Learned estimates of DFT results for real and hypothetical materials (not calculations).

We ran ML-r2SCAN on ScBi2O4Br (P4/mmm) and found that its total infrared intensity is 8126 km/mol. When Tl2Cd2TeCl8 (C2/m) is calculated with ML-r²SCAN+rVV10, the distance to the next conduction band is 0.4 eV. When rhombohedral Sn$_4$GeTe$_4$Se (R3m) is calculated with ML-r²SCAN+rVV10, the zero point energy is 16 meV/atom. We ran ML-HSE06 on the (010) facet of IrY₆I₁₀ (P1̄) (from the bulk band edges) and found that its electron affinity is 3.6 eV.